Estimates for ideal, clean interfaces

| Crystal | Functional | Remark | Work of separation [J/m²] |
|---|---|---|---|
| cubic Pt (111) on cubic RaF₂ (111) | ML-estimated r2SCAN+rVV10 | this method failed a lab check: work of separation | 1.75 |
| I4/mmm In(110) on F-43m TiPtGe(100) | ML-estimated r2SCAN+rVV10 | this method failed a lab check: work of separation | 1.97 |
| Al(001) on TiO2(101) (rutile structure) | ML-estimated r2SCAN+rVV10 | this method failed a lab check: a work of adhesion's change between two substrates | 1.36 |
| tetragonal MnPt (001) on cubic Fe (110) | ML-estimated r2SCAN+rVV10 | - | 4.44 |
| TaN (101̄1) (P6̄2m) on monoclinic TiS₃ (101) | ML-estimated r2SCAN+rVV10 | this method failed a lab check: work of separation | 1.14 |
| Pm-3m PrHg(100) on Fm-3m GeTe(100) | ML-estimated r2SCAN+rVV10 | this method failed a lab check: work of separation | 2.27 |
| Fm-3m La(111) on P63mc Ru7B3(10-10) | ML-estimated r2SCAN+rVV10 | - | 4.03 |
| cubic MgAg (100) on tetragonal CuInSe₂ (110) | ML-estimated r2SCAN+rVV10 | this method failed a lab check: work of separation | 1.23 |